Machine-learning estimates for real and hypothetical materials (not first-principles results)

When Hf3GePb2O12 [I4_1/a] (T = 300 K) is calculated with ML-r2SCAN, the isotopically pure κ_ph is 2.32 W/m·K.

When Mg9Zn3Sn8Te20 [P3121] (at 300 K) is calculated with ML-r²SCAN+rVV10, the isotopically pure κ_ph is 0.82 W/m·K.

We ran ML-r2SCAN on La3BeYS7 [P6_3] (T = 300 K) and found that its isotopically pure κ_ph is 1.89 W/m·K.

We ran ML-r2SCAN on BaIn2IrO6(O2) [P2/m] (T = 300 K) and found that its isotopically pure κ_ph is 4.4 W/m·K.

We ran ML-r2SCAN on InAu3O6 [C2/m] (T = 300 K) and found that its isotopically pure κ_ph is 16.6 W/m·K.

We ran ML-r²SCAN+rVV10 on Ba4PtP2 [I-42d] (T = 300 K) and found that its isotopically pure κ_ph is 1.08 W/m·K.

We ran ML-r2SCAN on BaBe2As2 [P-3m1] and found that its directionally averaged lattice thermal conductivity κ_l at 300 K for a monoisotopic composition (Peierls–Boltzmann equation, r2SCAN) is 11.2 W/m·K.

When HgAl2Se4 [Fd-3m] (temperature: 300) is calculated with ML-r2SCAN, the directionally averaged lattice thermal conductivity κ_l at 300 K for a monoisotopic composition (Peierls–Boltzmann equation, r2SCAN) is 2.12 W/m·K.

We ran ML-r2SCAN on Sr2MnS3 [P-1] (T = 300 K) and found that its isotopically pure κ_ph is 1.97 W/m·K.

When BaSrCeZrO6 [P2_1] (temperature: 300) is calculated with ML-r2SCAN, the directionally averaged lattice thermal conductivity κ_l at 300 K for a monoisotopic composition (Peierls–Boltzmann equation, r2SCAN) is 1.70 W/m·K.

When MgIn2SnN4 [Pmn2_1] (temperature: 300) is calculated with ML-r²SCAN+rVV10, the directionally averaged lattice thermal conductivity κ_l at 300 K for a monoisotopic composition (Peierls–Boltzmann equation, r2SCAN) is 52 W/m·K.

We ran ML-r2SCAN on Sr4LiAcAm2UO13 [P-1] (T = 300 K) and found that its isotopically pure κ_ph is 1.87 W/m·K.

When Mg3AlIn2P15 [Pc] (temperature: 300) is calculated with ML-r2SCAN, the directionally averaged lattice thermal conductivity κ_l at 300 K for a monoisotopic composition (Peierls–Boltzmann equation, r2SCAN) is 4.3 W/m·K.

We ran ML-r2SCAN on La2O2S [P-3m1] (at 300 K) and found that its isotopically pure κ_ph is 10.7 W/m·K.

When Al6SiSb3Te4 [P2_1/c] (T = 300 K) is calculated with ML-r²SCAN+rVV10, the isotopically pure κ_ph is 9.4 W/m·K.

When CdBeSe2 [I-42d] is calculated with ML-r²SCAN+rVV10, the directionally averaged lattice thermal conductivity κ_l at 300 K for a monoisotopic composition (Peierls–Boltzmann equation, r2SCAN) is 7.5 W/m·K.